At the ML-HSE06 with spin-orbit coupling where it matters, over all directions level, the gallium iron arsenide Ga₂FeAs₃ (#44) (carriers: electrons) shows a mean electron mass of 1.3 electron masses.
According to ML-r²SCAN, the calcium tin germanide CaSn₂Ge (#123) has a plasma frequency of 6.0 eV.
According to ML-r²SCAN, BaGe₂O₅ (110) (#15) (from the bulk band edges) has an ionization potential of 7.3 eV.
At the ML-r²SCAN level, the (10-10) surface of Cu2TiO3 (P31m) shows a surface energy of 0.7 J/m².
At the ML-r2SCAN with HSE06 band edges level, the HfRh₃–Si(110) interface, with segregated Sb (remark: this method failed a lab check) shows an electron barrier of 0.5 eV.
At the ML-r2SCAN+rVV10 level, HgBe3Te4 (I-42m) shows a shear modulus of 32 GPa.
According to ML-r2SCAN with hybrid band edges, after melting in r2SCAN, an amorphous Ti₀.₃Zr₀.₇O₂/Si gate stack (remark: this method failed a lab check) has an electron barrier of 0.6 eV.
At the ML-r2SCAN+rVV10 level, Cu(001) on TiSi(210) (FeB structure) (remark: this method failed a lab check) shows a work of separation of 3.0 J/m².
At the ML-r2SCAN+rVV10 level, CdSr₂O₂F₂ (#12) shows a mean electron mass of 0.5 electron masses.
According to ML-r²SCAN, ZnHf2O5 (Cmcm) (at 300 K) has an isotopically pure lattice thermal conductivity of 4 W/(m K).
According to ML-HSE, the europium uranium oxide Eu₃U₂O₁₀ (#12) has a predicted band gap of 0.0 eV.
According to ML-r2SCAN+rVV10, the (101̄0) surface plane of sodium zinc arsenide NaZnAs (#187) has a surface energy of 0.7 J/m².
According to ML-HSE06+SOC, GaAs0.75Sb0.25/Al0.1875Ga0.8125As0.0625Sb0.9375 on InP(001) (remark: this method failed a lab check) has an electron barrier from the first layer into the second of 0.6 eV.
According to ML-r2SCAN+rVV10, amorphous indium(III) oxide (remark: a learned potential made the glass) has a Young's modulus of 109 GPa.
At the ML-r2SCAN+U level, TiMnLaCaO₆ (#7) shows a hole mass of 1.5 m_e.
At the ML-r2SCANh level, TiGaYRaO₆ (#146) (remark: without LO-TO splitting) shows a top optical phonon of 744 cm⁻¹.
According to ML-r²SCAN, a-(HfO2)0.806(Al2O3)0.075(TiO2)0.118 (remark: a learned potential made the glass) has a static dielectric constant of 19.
At the ML-r²SCAN level, the Au-Ba-Mg compound Au₂Ba₃Mg (#65) shows a shear modulus of 12 GPa.
At the ML-GW (G0W0@r2SCAN) level, CuP2O6 (P-31m) shows a predicted band gap of 2.9 eV.
At the ML-r2SCAN+rVV10 level, RbSbF₆ (112̄0) (#148) shows an ionization potential of 10.2 eV.
At the ML-r2SCAN+U and HSE06 level, the thallium chromium fluoride TlCrF₄ (#189) shows a static permittivity of 13.
According to ML-r²SCAN, AlV₄Po₂ (110) (#140) has a work function of 4.6 eV.
At the ML-HSE level, AlLi₅Cs₆As₂Te₂Se₂ (#72) shows a predicted band gap of 2.4 eV.
At the ML-r²SCAN level, the Ca-Al-Sn-W compound Ca₃Al₅Sn₂W (#4) shows a shear modulus of 41 GPa.
According to ML-r2SCANh, HfBi₂O₄S (#72) has an electronic permittivity of 7.1.
At the ML-r²SCAN level, the (112) surface of HfPd6Te (P4/mmm) shows a work function of 4.7 eV.
At the ML-r2SCAN+rVV10 level, the interface between Ti(0001) and Al₂SiO₅(001) (remark: this method failed a lab check) shows a work of separation of 2.1 J/m².
At the ML-r2SCAN+rVV10 with HSE06 band edges level, La(111) on NaCl(110) (rock salt structure) shows an electron barrier of 1.4 eV.
According to ML-r²SCAN, Ca2CrRe2O12 (Pbcn) has a hole mass of 13 m_e.
At the ML-r2SCAN+U level, the magnesium nickel manganese oxide Mg₁₄NiMnO₁₆ (#123) shows a bulk modulus of 168 GPa.
At the ML-r²SCAN level, amorphous Zr64Au36 oxide (remark: a learned potential made the glass) shows a static dielectric constant of 22.
At the ML-r2SCAN+rVV10 level, amorphous Si₁₂.₈Hf₁₁.₈Al₇.₆Zr₂.₄O₆₅.₄ (remark: a learned potential made the glass) shows a formation energy of -3.3 eV/atom.